Estimates for ideal, clean interfaces

ML-r²SCAN+rVV10 predicts that P63/mmc Ti3SiC2(0001) on Pm-3m YbIn(111) has a work of separation of 3 J/m². ML-r²SCAN+rVV10 predicts that a film of Nb3Ge(111) on CuMnAs(100) has a work of separation of 3.2 J/m². ML-r²SCAN+rVV10 predicts that P4/mmm CuAu(110) on P-3m1 BaMg2Bi2(0001) (remark: this method failed a lab check: work of separation) has a work of separation of 1.5 J/m². ML-r²SCAN+rVV10 gives a film of ZrTe2(0001) on Na2Se(111) (remark: this method failed a lab check: work of separation) a work of separation of 0.3 J/m². ML-r²SCAN+rVV10 predicts that Fm-3m ThGe(100) on P4132 Ta3Al2C(100) has a work of separation of 3 J/m². ML-r²SCAN+rVV10 gives a film of Ti5Al2C3(0001) on RbAu(110) (remark: this method failed a lab check: work of separation) a work of separation of 1.7 J/m². ML-r²SCAN+rVV10 predicts that a film of LiZn(111) on Cs2GeF6(111) (remark: this method failed a lab check: work of separation) has a work of separation of 0.5 J/m². ML-r²SCAN+rVV10 predicts that a film of Ta4N5(100) on Ni3Si(100) has a work of separation of 3.4 J/m². ML-r²SCAN+rVV10 gives a film of Sc2C(01-11) on HoMg(110) a work of separation of 2 J/m². ML-r²SCAN+rVV10 predicts that P63/mmc Tm(0001) on P21/m HfS3(001) (remark: this method failed a lab check: work of separation) has a work of separation of 2.8 J/m². ML-r²SCAN+rVV10 predicts that Fm-3m YSe(100) on P4/mbm Mo3B2(201) has a work of separation of 2 J/m². ML-r²SCAN+rVV10 predicts that CuZn(110) on Mo-ended Mo3Si(110) (A15 structure) (remark: this method has passed no lab check, and failed one on pairs that react) has a work of separation of 4.1 J/m². ML-r²SCAN+rVV10 predicts that a film of Pt(110) on IrGe(001) has a work of separation of 3.5 J/m². ML-r²SCAN+rVV10 gives P63mc MoN(11-20) on P63/mmc ScAl3C3(0001) (remark: this method failed a lab check: work of separation) a work of separation of 2.2 J/m². ML-r²SCAN+rVV10 gives a film of YAg(111) on Ra(110) a work of separation of 1.2 J/m². ML-r²SCAN+rVV10 predicts that a film of Ta3S2(010) on Pd2B(110) has a work of separation of 0.9 J/m². ML-r²SCAN+rVV10 gives a film of RbErS2(0001) on BaS3(100) a work of separation of 0.5 J/m². ML-r²SCAN+rVV10 gives a film of Sn(101) on MgAl2C2(0001) (remark: this method failed a lab check: work of separation) a work of separation of 1 J/m². ML-r²SCAN+rVV10 predicts that a film of Dy(0001) on RbYS2(10-11) (remark: this method failed a lab check: work of separation) has a work of separation of 0.9 J/m². ML-r²SCAN+rVV10 predicts that a film of VB2(10-12) on PrMg(100) has a work of separation of 3.4 J/m². ML-r²SCAN+rVV10 gives the NbB(010) (CrB structure)/Ce(001) interface (remark: this method has passed no lab check, and failed one on pairs that react) a work of separation of 3.5 J/m². ML-r²SCAN+rVV10 predicts that a film of LaGa2(10-12) on SrS(100) (remark: this method failed a lab check: work of separation) has a work of separation of 0.9 J/m². ML-r²SCAN+rVV10 gives the SrMoO4(001) (scheelite structure)/Na(110) interface (remark: this method failed a lab check: a work of adhesion's change between two substrates) a work of separation of 0.5 J/m². ML-r²SCAN+rVV10 predicts that a film of HfSi(210) on Sr2Sn(100) (remark: this method failed a lab check: work of separation) has a work of separation of 1.2 J/m². ML-r²SCAN+rVV10 predicts that P6/mmm LaZn5(0001) on Pm-3m Ca3SnO(110) (remark: this method failed a lab check: work of separation) has a work of separation of 1.6 J/m². ML-r²SCAN+rVV10 gives a film of Cu3Al(021) on CoSn2(100) a work of separation of 1.8 J/m². ML-r²SCAN+rVV10 gives a film of WSi2(001) on CdTe(111)B (remark: this method failed a lab check: work of separation) a work of separation of 0.8 J/m². ML-r²SCAN+rVV10 predicts that a film of Ta2C(10-10) on Ga2Te5(121) (remark: this method failed a lab check: work of separation) has a work of separation of 3.3 J/m². ML-r²SCAN+rVV10 predicts that a film of Cu(100) on Ca2Sn(100) (remark: this method failed a lab check: work of separation) has a work of separation of 1.7 J/m². ML-r²SCAN+rVV10 predicts that a film of Hf5Ge3(10-10) on La2Si2O7(011) (remark: this method failed a lab check: work of separation) has a work of separation of 1.6 J/m². ML-r²SCAN+rVV10 gives a film of ScPO4(110) on La4Ti3O12(01-12) a work of separation of 0.9 J/m². ML-r²SCAN+rVV10 gives a film of CaTi2O4(001) on ZnCl2(110) (remark: this method failed a lab check: work of separation) a work of separation of 1.6 J/m².